| compound | space group | system | method | remark | result |
|---|---|---|---|---|---|
| tetragonal Sm2Zr4Al2TlGa2 | P4/mmm | - | ML-r2SCAN | - | vt 2.57 km/s |
| monoclinic Nb2S3 | P21/m | neutral niobium vacancy (V(Nb)), niobium chemical potential at its upper limit | ML-r2SCAN | - | unrelaxed formation energy E_f 3.01 eV |
| Pm-3m ScPt3(100) on Fm-3m CaF2(111) | - | - | ML-r2SCAN+rVV10 with HSE06 band edges | this method failed a lab check | Schottky barrier to the valence band 6.45 eV |
| BPO3Se | P-1 | - | ML-r2SCAN+rVV10 | - | total magnetic moment per atom 0.000 μ_B/atom |
| rhombohedral Li3Sc3ZrSe8 | R-3m | - | ML-r2SCAN shifted to the HSE06 gap | - | α at 589 nm (direct transitions only) 1.1 per μm |
| RuPdGa2 | P4/mmm | - | ML-r2SCAN | - | bulk modulus B 196 GPa |
| tetragonal ZrSe | P4/nmm | - | ML-r2SCAN+rVV10 | - | elastic stiffness constant C66 118.6 GPa |
| tetragonal Cu6TaNbTe8 | P-4m2 | - | ML-r2SCAN | - | compressional wave velocity 3.27 km/s |
| La4AuAl | P21/m | - | ML-r2SCAN | - | interband imaginary permittivity ε″ at 5 eV 5.59 |
| hexagonal Dy3NiAlS7 | P63 | - | ML-r2SCAN and HSE06 | - | elastic stiffness constant C11 120 GPa |
| cubic Hf3CN3 | I-43m | - | ML-r2SCAN | - | bulk modulus B 235 GPa |
| Ca2Ti7O16 | R-3 | - | ML-HSE06 | - | electronic polarizability αe 38.3 Å³ per formula unit |
| tetragonal LaRu2GeAs | I4mm | - | ML-r2SCAN | - | compressional wave velocity 5.10 km/s |
| La4HfGe4 | P42/nmc | - | ML-r2SCAN+rVV10 | - | largest phonon band gap 12 cm⁻¹ |
| BaReO4F | C2/m | - | ML-r2SCAN + SOC | - | r2SCAN+SOC band gap 4.41 eV |
| orthorhombic MgPtAl2 | Cmcm | - | ML-r2SCAN | - | universal anisotropy 0.81 |
| Ti5CoSn2 | Pm | - | ML-r2SCAN | - | square root of the mean-square Fermi velocity 1.55 ×10⁵ m/s |
| monoclinic NaCr3S5 | C2/m | - | ML-r2SCAN | - | energy width of the spin-wave spectrum 66 meV |
| hexagonal CsRbGd2O4 | P-6m2 | - | ML-r2SCAN | - | mean longitudinal optical phonon energy 54.1 meV |
| orthorhombic Cs2Pd(CO)4 | Imma | hydrogen at an interstitial site (H(i)), under the most favorable growth conditions for the defect | ML-r2SCAN with HSE06 band edges | further charges may be stable | formation energy at the VBM for charge state 0 2.06 eV |
| tetragonal La2Cu3Ga5 | P-4m2 | - | ML-r2SCAN | - | unscreened Drude plasma frequency ħω_p 4.75 eV |
| K2AuSb | Cmcm | - | ML-r2SCAN+rVV10 and r2SCAN | - | mean longitudinal optical phonon energy 12.3 meV |
| Hg0.0625Zn0.75Cd0.1875S0.75Te0.25/Zn0.375Cd0.625S on GaAs(001) | - | - | ML-HSE06 + SOC | - | estimated band gap of the first layer 1.88 eV |
| tetragonal CaSnSe2 | P4/mmm | - | ML-r2SCAN+rVV10 | - | Young's modulus 81 GPa |